Within ML-r2SCAN meta-GGA, ZrOsB (Pmma) is found to have an interband ε2 (1.25 eV) of 17. Within ML-r2SCAN meta-GGA, triclinic Ag3GaTi12 (#1) is found to have an interband ε2 (1.25 eV) of 39. rhombohedral CaGeHg10Se8Te4 (#160) was studied in ML-r2SCAN+rVV10, where its interband ε2 (1.25 eV) equals 4.2. Within ML-r2SCAN+rVV10, La7S (Cmcm) is found to have an interband ε2 (1.25 eV) of 39. Within ML-r2SCAN meta-GGA, orthorhombic Al2LuNi (#63) is found to have an interband ε2 (1.25 eV) of 27. monoclinic AuGa4Mg2Pd (#11) was studied in ML-r2SCAN meta-GGA, where its interband ε2 (1.25 eV) equals 32. monoclinic As5La6 (#12) was studied in ML-r2SCAN+rVV10, where its interband ε2 (1.25 eV) equals 4.8. Within ML-r2SCAN meta-GGA, CaVPdP2 (I-4m2) is found to have an interband ε2 (1.25 eV) of 15. RhPtTiSi (P4mm) was studied in ML-r2SCAN meta-GGA, where its interband ε2 (1.25 eV) equals 27. tetragonal Cu9LaSn4 (#140) was studied in ML-r2SCAN meta-GGA, where its interband ε2 (1.25 eV) equals 46. trigonal Ba6NbNi2Te7 (#157) was studied in ML-r2SCAN+rVV10, where its interband ε2 (1.25 eV) equals 2.8. rhombohedral NiSc4Zn3 (#166) was studied in ML-r2SCAN meta-GGA, where its interband ε2 (1.25 eV) equals 10. Within ML-r2SCAN+rVV10, tetragonal La3Sc3Se8Y (#89) is found to have an interband ε2 (1.25 eV) of 3.8. Within ML-r2SCAN meta-GGA, YPd5Ga2 (Immm) is found to have an interband ε2 (1.25 eV) of 28. Within ML-r2SCAN meta-GGA, rhombohedral CSeW2 (#160) is found to have an interband ε2 (1.25 eV) of 25. Within ML-r2SCAN meta-GGA, Sr3In12Cu12Pt (Pmmn) is found to have an interband ε2 (1.25 eV) of 29. rhombohedral Mn3Pt2 (#166) was studied in ML-r2SCAN meta-GGA, where its interband ε2 (1.25 eV) equals 30. Within ML-r2SCAN meta-GGA, tetragonal GaInZn4 (#140) is found to have an interband ε2 (1.25 eV) of 65. orthorhombic SiSnY (#63) was studied in ML-r2SCAN meta-GGA, where its interband ε2 (1.25 eV) equals 21. tetragonal AgBaIn2Sr (#129) was studied in ML-r2SCAN meta-GGA, where its interband ε2 (1.25 eV) equals 22. Within ML-r2SCAN meta-GGA, monoclinic As21IrPt10Rh39 (#6) is found to have an interband ε2 (1.25 eV) of 35. Within ML-r2SCAN meta-GGA, tetragonal BaBiMgPt2 (#121) is found to have an interband ε2 (1.25 eV) of 20. CaLaW2Ge2 (P4mm) was studied in ML-r2SCAN meta-GGA, where its interband ε2 (1.25 eV) equals 18. hexagonal Co3N4Pt3Ti2V6 (#186) was studied in ML-r2SCAN meta-GGA, where its interband ε2 (1.25 eV) equals 44.